ML estimates for real and hypothetical materials

amorphous Si60Mg40 oxynitride with 35% N | ML-r2SCAN+rVV10 (remark: a learned potential made the glass) | Young's modulus 136 GPa